These calculated values have been blurred a little, so none is exact

Ga on In's site next to interstitial F in bixbyite In2O3 (Ia-3) was studied in approximate HSE06 (remark: Ga_In–F_i(+2) can rearrange into a lower defect; Ga_In–F_i(+1) can rearrange into a lower defect; Ga_In–F_i(+1) is lower with its parts further apart; Ga_In–F_i can rearrange into a lower defect), where its transition level above valence band (+2/+1) equals 0.41 eV.
The scandium-zirconium pair (Sc$_{Al}$–Zr$_{Al}$) in wurtzite aluminum nitride was studied in approximate HSE06, where its transition level above valence band (+1/0) equals 4.27 eV.
Within approximate HSE06, the fluorine-vacancy pair (F$_{O}$–v$_{O}$) in rhombohedral lanthanum aluminate (R-3c) is found to have a transition level above valence band (+2/+1) of 4.07 eV.
B on Si's site next to Zn on Si's site in diamond cubic Si (Fd-3m) was studied in approximate HSE06 (remark: at or just beyond a band edge in HSE06), where its transition level above valence band (+1/0) equals 0.02 eV.
Within approximate HSE06, the vacancy-vacancy pair (v$_{C}$–v$_{Si}$) in 4H-silicon carbide is found to have a transition level above valence band (-2/-3) of 3.03 eV.
The fluorine-nitrogen pair (F$_{O}$–N$_{O}$) in α-alumina was studied in approximate HSE06, where its transition level above valence band (+1/0) equals 2.97 eV.
Be on Ga's site next to S on O's site in beta-Ga2O3 (C2/m) was studied in approximate HSE06, where its transition level above valence band (+3/+1) equals 2.14 eV.
The aluminum-germanium pair (Al$_{La}$–Ge$_{La}$) in hexagonal lanthanum oxide (P-3m1) was studied in approximate HSE06, where its transition level above valence band (-1/-3) equals 3.96 eV.